Predictions of a model fitted to DFT.

At the ML-r2SCAN+rVV10 level, the Th–Te antisite pair in tetragonal Th4Bi3Te5Se (space group P-4, tetragonal) (charge: 0) shows a defect formation energy E_form of a closely spaced antisite pair of 3.85 eV.
At the ML-r2SCAN level, the Th–N antisite pair in orthorhombic ThTaN3 (space group Pnma, orthorhombic) (charge: 0) shows a defect formation energy E_form of a closely spaced antisite pair of 10.77 eV.
At the ML-r2SCAN level, the Ti–Al antisite pair in tetragonal AlTiN2 (space group P4/mmm, tetragonal) (charge: 0) shows a defect formation energy E_form of a closely spaced antisite pair of -0.77 eV.
According to ML-r2SCAN+rVV10, the Ge–O antisite pair in triclinic C14H13Ge5OZn (space group P-1, triclinic) (charge: 0) has a defect formation energy E_form of a closely spaced antisite pair of 3.71 eV.
According to ML-r2SCAN, the Rh–Sc antisite pair in cubic Sc3Rh5O12 (space group Ia-3d, cubic) (charge: 0) has a defect formation energy E_form of a closely spaced antisite pair of 2.01 eV.
At the ML-r2SCAN level, Ag and Sn on each other's sites in EuAgSn (space group P63mc) (charge: 0) shows a defect formation energy E_form of a closely spaced antisite pair of 1.20 eV.
According to ML-r2SCAN, the Ge–Si antisite pair in monoclinic Ni4GeSi3 (space group P2_1/m, monoclinic) (charge: 0) has a defect formation energy E_form of a closely spaced antisite pair of -0.01 eV.
At the ML-r2SCAN level, the Ge–Ti antisite pair in orthorhombic TiGeO4 (space group Cmmm, orthorhombic) (charge: 0) shows a defect formation energy E_form of a closely spaced antisite pair of -0.13 eV.